Learned estimates of DFT results for materials that may not exist.

an In0.25Ga0.75As0.1875Sb0.8125/GaSb heterostructure, strained to InP (001) was studied in ML-HSE06+SOC (remark: this method failed a lab check), where its conduction band offset (GaSb relative to In0.25Ga0.75As0.1875Sb0.8125) equals 0.30 eV.

β-Ga2O3/β-Al1.5In0.5O3 on β-Al0.25In0.25Ga1.5O3(001) was studied in an ML model of a dielectric-dependent hybrid+SOC (remark: this method failed a lab check), where its conduction band offset (β-Al1.5In0.5O3 relative to β-Ga2O3) equals 0.83 eV.

Sm2W3O12 (space group C2/c) was studied in ML-DFT (r2SCAN), where its hole effective mass mp* equals 6.3 m₀.

Within ML-r2SCAN+U, RaCoOsO6 (space group P312) is found to have a hole effective mass mp* of 8.2 m₀.

Within ML-r2SCAN with HSE06 band edges, Br on O's site in YVO4 (space group Cmcm) (remark: further charges may be stable) is found to have a (+/0) level relative to the valence band maximum of 3.29 eV.

Within ML-r2SCAN with hybrid band edges, the a-La0.9Y0.1O1.5–GaN interface (remark: a learned potential made the glass; this method failed a lab check) is found to have a conduction band offset (La0.9Y0.1O1.5 relative to GaN) of 1.67 eV.

Within ML-r2SCAN and r2SCAN+rVV10, Na2InGa2Sn4Cl15 (space group C2/c) is found to have an electronic part of the relative permittivity (εel) of 3.62.

The Ga_N defect in gallium mononitride (space group P63mc) was studied in ML-r2SCAN with HSE06 band edges (remark: further charges may be stable), where its acceptor ionization energy (0/-) equals 2.54 eV.

Within ML-r2SCAN+rVV10, Rb2CuAl4Si2 (space group Fmmm) is found to have a predicted bandgap energy of 0.00 eV.

Within ML-r2SCAN+rVV10 with HSE06 band edges, the R-3m PtCoO2(0001)/Pnma SmCuS2(001) contact, fit 2 (remark: this method failed a lab check; 4f levels left out) is found to have a ΦBn of 1.12 eV.

Within ML-hybrid DFT (HSE06), Ba2VSe4 (space group P21/m) is found to have an electronic part of the relative permittivity (εel) of 5.80.

monolayer InSe on ZrN(100) was studied in ML-r2SCAN+rVV10, where its work of separation without relaxation equals 1.70 J m-2.

Within ML-r2SCAN+rVV10, ML ZrS2 on a Rh(111) electrode is found to have a work of separation without relaxation of 1.92 J m-2.

Within ML-r2SCAN+U, Ra2MnO4 (space group I4/mmm) (remark: without LO-TO splitting) is found to have a highest-frequency Γ mode without LO–TO splitting of 451 cm-1.

Al on Zn's site in BaZn(CO3)F2 (space group P63/m) was studied in ML-hybrid DFT (HSE06) (remark: further charges may be stable), where its acceptor ionization energy (0/-) equals 6.44 eV.

In0.4375Ga0.5625As0.625P0.375/In0.8125Ga0.1875P on InP(001) was studied in ML-HSE06+SOC (remark: this method failed a lab check), where its conduction band offset (In0.8125Ga0.1875P relative to In0.4375Ga0.5625As0.625P0.375) equals 0.15 eV.

Within ML-r2SCAN+rVV10 with HSE06 band edges, ML PbI2 on a Co(0001) electrode (remark: this method failed a lab check) is found to have a ΦBn of -0.04 eV.

A (110) slab of CuPdSe2 (space group C2/m) was studied in ML-DFT (PBEsol), where its work function equals 5.39 eV.

Within ML-DFT (r2SCAN), a (001) slab of Si2P3Rh (space group Pmma) is found to have a surface energy σ of 0.99 J m-2.

The Co_Mo defect in ErMoO4F (space group P21/c) (at the defect's most favorable μ limit) was studied in ML-r2SCAN with HSE06 band edges (remark: further charges may be stable), where its defect formation energy at mid-gap equals 4.37 eV.

Within ML-DFT (r2SCAN), HfIr2 (space group Fd-3m) is found to have a plasma energy ħω_p of 3.50 eV.

A (02-21) slab of CoAl6N (space group R-3) was studied in ML-DFT (r2SCAN), where its surface energy σ equals 1.16 J m-2.

the Fm-3m Co2MnGa(110)/P63/mmc MoSe2(0001) interface, fit 2 was studied in ML-r2SCAN+rVV10 (remark: this method failed a lab check), where its work per unit area to separate the interface into two free surfaces equals 1.02 J m-2.

Within ML-r2SCAN+rVV10 with HSE06 band edges, Fm-3m ZrB12(111) on Pnma YF3(010) (remark: this method failed a lab check) is found to have a ΦBn of 3.78 eV.